Surrogate-model predictions

crystal	space group	case	theory	result
ZnTe	-	Mo atom at an interstitial site with charge 0, zinc-blende	ML-r2SCAN	migration barrier 0.75 eV
BeO	-	As_Be bound to a nearest-neighbour Be vacancy, q = -1, wurtzite	estimated r2SCAN	diffusion barrier 2.37 eV
tetragonal ZrO2	-	Ge_int^+4	ML-predicted r2SCAN	energy barrier for diffusion (excluding formation) 2.44 eV
TiO2	I41/amd	Cl(O) diffusing via V(O) [+1], anatase	estimated HSE06	migration barrier 2.87 eV
Y3Al5O12	-	Cr atom at an interstitial site in the 0 charge state, garnet	estimated HSE06	migration barrier 0.83 eV
4H-SiC	-	Fe on Si moving with a neighbouring V_Si, q = +1	surrogate r2SCAN	energy barrier for diffusion (excluding formation) 4.93 eV
hafnon, HfSiO4	-	diffusing Co interstitials [+3]	ML-predicted HSE06	kinetic barrier to long-range diffusion 1.08 eV
ZrSiO4	-	mobile interstitial Al with charge +1, zircon-type	ML-predicted r2SCAN	activation energy for migration 1.3 eV